According to an ML model of the study of adsorption in HSE06 (starting from r²SCAN's structures), the (12-1) surface of HfO2 [P21/c] has a ΔE_ads(OH) at the HSE06 level of 1.7 eV.